crystal & theory & remark & valence offset (film less substrate) [eV] \\
\hline
CdS(10$\bar{1}$0) [P6$_3$mc]/CdGeAs$_2$(101) [I$\bar{4}$2d] interface & ML-r2SCAN+rVV10 with HSE06 band edges & - & -1.30 \\
NdSF(001) [P4/nmm]/SrS$_2$(001) [I4/mcm] interface & ML-r2SCAN+rVV10 with HSE06 band edges & 4f levels left out & -1.15 \\
P213 RuSi(110) on P2/c ScTaO4(110) & ML-r2SCAN+rVV10 with HSE06 band edges & - & 3.97 \\
ZnO(10$\bar{1}$0) [P6$_3$mc]/AgAlO$_2$(11$\bar{2}$0) [P6$_3$/mmc] interface, coincidence cell 2 & ML-r2SCAN+rVV10 with HSE06 band edges & - & -0.49 \\